| formula | space group | system | theory | remark | result |
|---|---|---|---|---|---|
| Ga2S3 | I4_1/amd, tetragonal | H at an interstitial site (H_i), at the allowed chemical potentials that minimize its formation energy | ML-r2SCAN with HSE06 band edges | further charges may be stable | E_f(q = 0, EF = E_VBM) 1.6 eV |
| (001)-oriented La3AsTe surface | P2_1/m, monoclinic | - | ML-r2SCAN meta-GGA | - | tensile surface stress τ averaged over in-plane directions 0.3 N/m |
| Ba2GdC2O6F3 | Pbcn, orthorhombic | - | ML-HSE06 hybrid DFT | - | below-gap reflectance 0.058 |
| Mn3NiSb24Pd3Au | C2/m, monoclinic | - | ML-r2SCAN meta-GGA | - | D_calc 7.4 g/cm^3 |
| Ru3Fe21In7MgHf32 | Pmmm, orthorhombic | - | ML-r2SCAN meta-GGA | - | crystal binding energy relative to isolated atoms 5.5 eV atom⁻¹ |
| Zr4VRh3 | P4/mmm | - | ML-r2SCAN meta-GGA | - | cell volume per atom 18 Å³/atom |
| UPb2RbBr8 | P2/m, monoclinic | - | ML-r2SCAN+rVV10 | - | energy of the next same-spin conduction band above the lowest conduction band 0.1 eV |
| Cu6ThTi | I-4, tetragonal | - | ML-r2SCAN meta-GGA | - | bandwidth of hyperbolic dispersion 0.00 eV |
| NiHf3S6 | P21/m | at 300 K | ML-r2SCAN meta-GGA | - | four-phonon share of heat-carrying phonon scattering in per cent 5.3 |
| C24H12Br4O8S8 | C2/m, monoclinic | - | ML-r2SCAN meta-GGA | - | r2SCAN Eg w/o SOC 1.2 eV |
| Ti2AlO4 | C2/m, monoclinic | - | ML-r2SCAN+rVV10 | - | predicted Eg^SOC 0.0 eV |
| RaSrBr4 | R-3m | - | ML-r2SCAN+rVV10 | - | D_calc 4.8 g/cm^3 |